Machine-learning estimates, not calculations

Compound, Functional, Remark, Interfacial work of separation [J/m²]
Pnma Co2Si(100) on P42/mnm SnO2(100), ML-predicted r2SCAN+rVV10, this method failed a lab check: work of separation, 2
Ta2Ni(110) [I4/mcm] on Mg(10-10) [P6_3/mmc], ML-predicted r2SCAN+rVV10, -, 2.94
Bi2O2Se(103) [I4/mmm] on AlInAs2(112) [P-4m2] [zincblende (110)], ML-predicted r2SCAN+rVV10, -, 1.18
PdSi(101) [Pnma] on Ag2BaSnS4(100) [I222], ML-predicted r2SCAN+rVV10, this method failed a lab check: work of separation, 1.16
CaGeN2(001) [I-42d] on SiS2(110) [Ibam], ML-predicted r2SCAN+rVV10, -, 0.38
CaGeN2(001) [I-42d] on LiF(100) [Fm-3m], ML-predicted r2SCAN+rVV10, -, 0.63
Ta5N6(10-10) [P6_3/mcm] on Pd7Se2(10-1) [P2_1/c], ML-predicted r2SCAN+rVV10, -, 3.36
Ru2Si(001) [Pnma] on GaN(110) [F-43m], ML-predicted r2SCAN+rVV10, this method failed a lab check: work of separation, 2.55
Fm-3m TbAs(100) on Pm-3m SmRh(110), ML-predicted r2SCAN+rVV10, -, 1.74
Mo5Ge3(101) [I4/mcm] on Re(0001) [P6_3/mmc], ML-predicted r2SCAN+rVV10, -, 4.74
Ag(111) bonded to Li2O(111) (antifluorite structure), ML-predicted r2SCAN+rVV10, this method failed a lab check: a work of adhesion's change between two substrates, 0.59
Pd4Se(100) [P-42_1c] on LaPt2(110) [Fd-3m], ML-predicted r2SCAN+rVV10, -, 3.25
AlSb(100) [F-43m] on PbS(110) [Fm-3m], ML-predicted r2SCAN+rVV10, -, 1.11
LaPb3(111) [Pm-3m] on SrMg2Sb2(0001) [P-3m1], ML-predicted r2SCAN+rVV10, this method failed a lab check: work of separation, 0.8
ThTe(111) [Pm-3m] on NdMg2(111) [Fd-3m], ML-predicted r2SCAN+rVV10, -, 1.86
Ba2ZnSb2(110) [Ibam] on Ga2Te5(100) [I4/m], ML-predicted r2SCAN+rVV10, -, 0.67
P4/nmm BiOF(001) on Immm LiC(011), ML-predicted r2SCAN+rVV10, -, 0.64
Rh(001) bonded to NiSi2(111) (fluorite structure), ML-predicted r2SCAN+rVV10, "this method has passed no lab check, and failed one on pairs that react", 4.68
P63/mmc Pt2B(0001) on P212121 GeF2(101), ML-predicted r2SCAN+rVV10, this method failed a lab check: work of separation, 1.22
Im-3m Mo(111) on Pm-3m AuZn(110), ML-predicted r2SCAN+rVV10, -, 3.46
Co(0001) [P6_3/mmc] on DyH2(111) [Fm-3m], ML-predicted r2SCAN+rVV10, -, 2.4
Pm-3m NdCd(110) on Fm-3m LiI(110), ML-predicted r2SCAN+rVV10, this method failed a lab check: work of separation, 0.54
YCu5(0001) [P6/mmm] on NaMgAs(001) [P4/nmm], ML-predicted r2SCAN+rVV10, this method failed a lab check: work of separation, 0.93
Fm-3m HfC(100) on I4/mmm MoSi2(101), ML-predicted r2SCAN+rVV10, -, 2.53